Surrogate-model predictions

Crystal; Theory; Remark; Work of separation [J/m²]
Nb₃B₄(001)/FeF₂(001) stack; ML-estimated r²SCAN+rVV10; this method failed a lab check: work of separation; 2.48
film of Sc(0001) on TiN(001); ML-estimated r²SCAN+rVV10; this method has passed no lab check, and failed one on pairs that react; 2.58
Fd-3m LuRh2(110) on Cmc21 Ge2ON2(110); ML-estimated r²SCAN+rVV10; this method failed a lab check: work of separation; 2.82
cubic CuI(110)/GaSb(110) stack; ML-estimated r²SCAN+rVV10; -; 0.79
Pnma CoB(110) on Cmcm Al2TiO5(010); ML-estimated r²SCAN+rVV10; this method failed a lab check: work of separation; 1.37
Re(0001)/Nb₃Ge(100) stack; ML-estimated r²SCAN+rVV10; -; 4.47
Pnma IrGe(001) on P63/mmc Re(0001); ML-estimated r²SCAN+rVV10; -; 3.72
Pd₃Sn(110)/Bi₂O₂Te(103) stack; ML-estimated r²SCAN+rVV10; this method failed a lab check: work of separation; 1.74
Sr₃SiO(010)/K₂SnCl₆(100) stack; ML-estimated r²SCAN+rVV10; -; 1.67
Bi₂Ru₂O₇(110)/SrTl(110) stack; ML-estimated r²SCAN+rVV10; -; 2.4
HfIr₃(111)/LaRh₂(111) stack; ML-estimated r²SCAN+rVV10; -; 3.95
VNi₃(001)/Ca(100) stack; ML-estimated r²SCAN+rVV10; -; 2.36
Pt₃Si(10-1)/AgAlTe₂(101) stack; ML-estimated r²SCAN+rVV10; this method failed a lab check: work of separation; 1.39
Sr(0001)/RuGa₂(001) stack; ML-estimated r²SCAN+rVV10; this method failed a lab check: work of separation; 2.13
ScAs(100)/YCuS₂(100) stack; ML-estimated r²SCAN+rVV10; this method failed a lab check: work of separation; 0.82
VIr₃(111)/MoSi₂(110) stack; ML-estimated r²SCAN+rVV10; -; 5.03